Estimates for ideal, clean interfaces

Within ML-predicted r2SCAN+rVV10, tetragonal silver gallium sulfide (110) with a tetragonal Na2HgO2(001) overlayer is found to have a work of separation of 0.31 J/m².
orthorhombic OsAs2(010) with a trigonal ditantalum nitride (11-2-1) overlayer was studied in ML-predicted r2SCAN+rVV10 (remark: this method failed a lab check: work of separation), where its work of separation equals 3.29 J/m².
Within ML-predicted r2SCAN+rVV10, Fm-3m SrF2(110) on Fm-3m BaO(100) is found to have a work of separation of 0.83 J/m².
Pnnm Zr2Se(010) on Fm-3m Pt(111) was studied in ML-predicted r2SCAN+rVV10, where its work of separation equals 4.62 J/m².
a lanthanum(001)/Al-terminated titanium aluminum carbide 312 (0001) (312 MAX type) stack was studied in ML-predicted r2SCAN+rVV10 (remark: this method has passed no lab check, and failed one on pairs that react), where its work of separation equals 2.22 J/m².
Within ML-predicted r2SCAN+rVV10, rhombohedral ferric oxide (0001) with a cubic lead sulfide (111) overlayer is found to have a work of separation of 1 J/m².
P63/mcm Ta5N6(0001) on P-62m TaN(10-10) was studied in ML-predicted r2SCAN+rVV10, where its work of separation equals 3.54 J/m².
Within ML-predicted r2SCAN+rVV10, tetragonal NbBO4(110) with a tetragonal platinum manganese (101) overlayer (remark: this method failed a lab check: work of separation) is found to have a work of separation of 1.68 J/m².
cubic PtIn2(110) with a cubic TiW(110) [bcc (110)] overlayer was studied in ML-predicted r2SCAN+rVV10, where its work of separation equals 3.58 J/m².
Within ML-predicted r2SCAN+rVV10, hexagonal cobalt(10-10) with a cubic Ti3AlC(110) overlayer is found to have a work of separation of 5.31 J/m².
Pnma PtGe(001) on Pm-3m YPt3(100) was studied in ML-predicted r2SCAN+rVV10, where its work of separation equals 3.47 J/m².
tetragonal CaZnF4(001) with a rhombohedral diyttrium carbide (10-14) overlayer was studied in ML-predicted r2SCAN+rVV10 (remark: this method failed a lab check: work of separation), where its work of separation equals 2.25 J/m².
Within ML-predicted r2SCAN+rVV10, cubic dysprosium dihydride (110) with a tetragonal TaMoN(001) overlayer is found to have a work of separation of 1.64 J/m².
monoclinic Ni3Sn4(20-1) with an orthorhombic copper diselenide (010) overlayer was studied in ML-predicted r2SCAN+rVV10, where its work of separation equals 1.37 J/m².
Within ML-predicted r2SCAN+rVV10, cubic gallium antimonide (100) with a tetragonal actinium oxychloride (001) overlayer is found to have a work of separation of 0.53 J/m².
Within ML-predicted r2SCAN+rVV10, cubic copper tantalum sulfide (100) with a cubic LaZn(110) overlayer (remark: this method failed a lab check: work of separation) is found to have a work of separation of 1.53 J/m².
Within ML-predicted r2SCAN+rVV10, tetragonal BaNb7O9(001) with a trigonal tantalum hemicarbide (0001) overlayer is found to have a work of separation of 2.01 J/m².
Within ML-predicted r2SCAN+rVV10, tetragonal zirconium trialuminide (001) with a cubic silver(111) overlayer is found to have a work of separation of 2.32 J/m².
Within ML-predicted r2SCAN+rVV10, hexagonal sodium arsenide (0001) with a hexagonal trititanium aluminide (0001) overlayer (remark: this method failed a lab check: work of separation) is found to have a work of separation of 1.18 J/m².
Within ML-predicted r2SCAN+rVV10, tetragonal barium trisulfide (100) with a hexagonal Nb4AlC3(0001) overlayer (remark: this method failed a lab check: work of separation) is found to have a work of separation of 3.87 J/m².
Within ML-predicted r2SCAN+rVV10, orthorhombic Ru5Si3(010) with a tetragonal TaRu(110) overlayer is found to have a work of separation of 5.02 J/m².
rhombohedral KPrTe2(0001) with a cubic calcium oxide (100) overlayer was studied in ML-predicted r2SCAN+rVV10, where its work of separation equals 0.26 J/m².
Pnma Nb2C(100) on P42/mnm SnO2(100) was studied in ML-predicted r2SCAN+rVV10 (remark: this method failed a lab check: work of separation), where its work of separation equals 4.03 J/m².
Within ML-predicted r2SCAN+rVV10, a cerium(111)/titanium disilicide (010) (C54 structure) stack (remark: this method has passed no lab check, and failed one on pairs that react) is found to have a work of separation of 2.94 J/m².
Within ML-predicted r2SCAN+rVV10, cubic YZn(110) with a tetragonal pentamolybdenum trisilicide (110) overlayer is found to have a work of separation of 3.14 J/m².
Within ML-predicted r2SCAN+rVV10, a barium(110)/La-terminated lanthanum oxyorthosilicate (010) (X1 oxyorthosilicate type) stack (remark: this method failed a lab check: a work of adhesion's change between two substrates) is found to have a work of separation of 0.78 J/m².
Within ML-predicted r2SCAN+rVV10, cubic ruthenium aluminide (111) with a tungsten(100) (Pm-3n) overlayer is found to have a work of separation of 5.89 J/m².
a copper(111)/aluminum nitride (11−20) (wurtzite type) stack was studied in ML-predicted r2SCAN+rVV10 (remark: this method failed its lab check), where its work of separation equals 1.8 J/m².
orthorhombic platinum tetrafluoride (010) with a rhombohedral La4Ti3O12(0001) overlayer was studied in ML-predicted r2SCAN+rVV10, where its work of separation equals 1.39 J/m².
hexagonal tantalum diboride (0001) with a tetragonal yttrium tetraboride (100) overlayer was studied in ML-predicted r2SCAN+rVV10, where its work of separation equals 2.99 J/m².
I4/mmm In(101) on F-43m AlAs(100) was studied in ML-predicted r2SCAN+rVV10 (remark: this method failed a lab check: work of separation), where its work of separation equals 1.07 J/m².
cubic copper(111) with a cubic YZn(110) overlayer was studied in ML-predicted r2SCAN+rVV10, where its work of separation equals 2.9 J/m².